monoclinic ordered Hf0.25Zr0.75C (space group No. 12) / ML-DFT-PBEsol / phonon-limited resistivity at 300 K 16 μΩ cm
tetragonal Pd5BiRb2 (space group No. 123) / ML-DFT-r2SCAN / phonon-limited resistivity at 300 K 32 μΩ cm
orthorhombic Al5Au3Sc2 (space group No. 36) / ML-DFT-PBEsol / phonon-limited resistivity at 300 K 29 μΩ cm
rhombohedral Pt7Pd6Zn9Sc2 (space group No. 146) / ML-DFT-r2SCAN / phonon-limited resistivity at 300 K 20 μΩ cm